ML estimates for materials that may not exist

Calculations on Ba2UWO6 in C2/m with ML-r2SCAN+U yield an electron effective mass m* of 1.43 m_e. With ML-r2SCAN+rVV10, we obtain for Li2In4AlP3Se4 in Cmc21 a formation energy from the elements of -0.77 eV/atom.